{"compound": "(1 0 3) TaZn2 surface", "space_group": "No. 141", "method": "ML-r²SCAN", "WF [eV]": 4.4}
{"compound": "IrRh3W3", "space_group": "R-3m", "system": "(11-23) surface", "method": "ML-r²SCAN", "WF [eV]": 4.8}